LaMgGeBr (space group P-1) by ML-r²SCAN+rVV10 -> estimated hydrostatic deformation potential of the gap (dE_g/dlnV) 0.96 eV
ThNi4B (space group P6/mmm) by ML-r²SCAN -> small-sphere absorption in water over the 700–1350 nm range 4.05 μm²/μm³
Mg9In14GeSe32 (space group P1) by ML-r²SCAN -> cohesion energy 3.31 eV atom⁻¹
MnSiF6 (space group Fm-3m) by ML-r²SCAN+U -> splitting between the lowest CB and the next like-spin CB 1.02 eV
SnTeO3 (space group P41), at T = 300 K by ML-r²SCAN -> lattice thermal diffusivity α_L 0.46 mm²/s
LaZrFe2Ni5 (space group Cc) by ML-r²SCAN -> real part of the dielectric constant at a wavelength of 633 nm -3.3
Pm-3m RuAl(111) on P63/mmc BN(0001) by ML-r²SCAN+rVV10 -> shortest interatomic distance across the interface 2.27 Å
LaAlFe8Sb2O16 (space group P1) by ML-r²SCAN+U -> splitting between the lowest CB and the next like-spin CB 0.17 eV
Ni6SiS2 (space group I4mm) by ML-r²SCAN -> dip reflectivity R_dip 48.8 %
ordered CaZn0.5Cd1.5O3 (space group P-1) by ML-r²SCAN+rVV10 -> average phonon frequency 263 cm^-1
PbCaVO(PO4)2 (space group P21/c) by ML-r²SCAN+U -> transverse sound velocity 2.88 km s⁻¹
Mg3AlCdS5 (space group P-43m) by ML-r²SCAN with spin–orbit coupling -> r²SCAN energy gap with spin-orbit interaction 0.40 eV
CsTl(SeH)2 (space group I4/m) by ML-HSE06 -> estimated minimum direct band gap 2.54 eV
Pd3Sn2Sb2 (space group C2/m) by ML-r²SCAN -> imaginary part of the dielectric constant due to interband transitions at 2 eV 20.9
ordered Ba0.5Sr0.5MgSi (space group P-3) by ML-r²SCAN -> bulk modulus B 38 GPa
MgAl2Se4 (space group Fd-3m), at 300 K by ML-r²SCAN -> median relaxation time of heat-carrying phonons 20.3 ps
KSn4(PO4)3 (space group R3c) by ML-r²SCAN with spin–orbit coupling -> energy separation of the spin-split valence bands 0.01 meV
Pnma PdGe(111) on a R32 Ni3S2(10-11) substrate by ML-r²SCAN+rVV10 -> contact potential -0.06 eV
Hf4Ti7Fe (space group Cmcm) by ML-r²SCAN -> Debye temperature 300 K
Ga2HK5N4 (space group P4/ncc) by ML-r²SCAN+rVV10 -> specific heat capacity at constant volume c_V (T = 298 K) 0.648 J/(g K)
MgRu2Si2 (space group Fmmm) by ML-r²SCAN -> fraction of incident sunlight absorbed by an opaque specimen 51.4 %
AlCu5S2Cl2F (space group C2/m) by ML-r²SCAN -> optical dielectric constant (imaginary part, 633 nm) 2.4
NbWIr2 (space group P4/mmm) by ML-r²SCAN -> imaginary part of the dielectric constant due to interband transitions at 1 eV 13.7
CeSbTe2S (space group R3m) by ML-r²SCAN with spin–orbit coupling -> linear-in-k valence-band spin-splitting parameter 0.5955 eV Å